K2UO2Se2 (C2/m) / ML-r2SCAN / density-of-states mass of conduction electrons 17.0 m_0
orthorhombic BiCdCaSrAs (Cmc2_1, orthorhombic) / ML-r²SCAN+rVV10 / density-of-states mass of conduction electrons 0.130 m_0
triclinic Ge3H13CN5Cl2O2 (P-1, triclinic) / ML-r2SCAN / density-of-states mass of conduction electrons 1.42 m_0
orthorhombic AgMn2BaAsS5 (Cmcm, orthorhombic) / ML-r2SCAN / density-of-states mass of conduction electrons 1.50 m_0
monoclinic Bi2SeSI2 (Pm, monoclinic) / ML-r²SCAN+rVV10 / density-of-states mass of conduction electrons 0.51 m_0
tetragonal MoMgO5 (P-4m2, tetragonal) / ML-r²SCAN+U / density-of-states mass of conduction electrons 5.6 m_0
orthorhombic SnThTe3 (Pnma, orthorhombic) / ML-r²SCAN+rVV10 / density-of-states mass of conduction electrons 1.90 m_0
rhombohedral W15OsZr8O64 (R3, rhombohedral) / ML-r2SCAN / density-of-states mass of conduction electrons 2.8 m_0
trigonal TaGdBaO6 (P-31c, trigonal) / ML-r2SCAN / density-of-states mass of conduction electrons 6.7 m_0
trigonal Fe2NaKBr8 (P-3, trigonal) / ML-r²SCAN+U+rVV10 / density-of-states mass of conduction electrons 19.8 m_0
triclinic C14H20Ta2ZnO8S2 (P-1, triclinic) / ML-r²SCAN+rVV10 / density-of-states mass of conduction electrons 9.4 m_0
Rb3NaLi2Cr3Se4S8 (P-1) / ML-r²SCAN+rVV10 / density-of-states mass of conduction electrons 4.5 m_0
triclinic HgK4O3 (P-1, triclinic) / ML-r2SCAN / density-of-states mass of conduction electrons 1.13 m_0
LiMn(PO4)(OH) (P-1) / ML-r²SCAN+U / density-of-states mass of conduction electrons 3.6 m_0
CaFe8In4V2O24 (C2) / ML-r²SCAN+U / density-of-states mass of conduction electrons 6.7 m_0
triclinic C2H8N4O4S (P-1, triclinic) / ML-r²SCAN+rVV10 / density-of-states mass of conduction electrons 7.8 m_0